Estimates for ideal, clean interfaces

{"compound": "ScNi2(111) deposited on InP(110)", "method": "ML-estimated r2SCAN+rVV10", "remark": "this method failed a lab check: work of separation", "work of separation [J/m²]": 2.5}